Estimated by a model fitted to DFT

With ML-predicted r2SCAN+rVV10, we obtain for Fm-3m TbAs(100) on Fm-3m Ir(111) a work of separation of 2.9 J/m².
Calculations on AgAlS2(101) [I-42d] covered by SrSnO3(010) [Pnma] with ML-predicted r2SCAN+rVV10 yield a work of separation of 1.5 J/m².
With ML-predicted r2SCAN+rVV10, we obtain for Cmcm YSi(111) on Pm-3m ScPd3(100) a work of separation of 3.3 J/m².
With ML-predicted r2SCAN+rVV10, we obtain for GeTe(100) [Fm-3m] covered by YCuO2(11-22) [P63/mmc] a work of separation of 0.7 J/m².
With ML-predicted r2SCAN+rVV10, we obtain for Nb(110) [Im-3m] covered by SrGa4(112) [I4/mmm] a work of separation of 2.7 J/m².
Calculations on P63/mmc Cd(10-10) on I41md NbP(001) with ML-predicted r2SCAN+rVV10 yield a work of separation of 2.7 J/m².
With ML-predicted r2SCAN+rVV10, we obtain for R-3m CsICl2(01-12) on P63/mmc Zr2N2S(0001) a work of separation of 0.3 J/m².
Calculations on ScTaO4(110) [P2/c] covered by Ti(0001) [P63/mmc] with ML-predicted r2SCAN+rVV10 (remark: this method failed a lab check: work of separation) yield a work of separation of 2.4 J/m².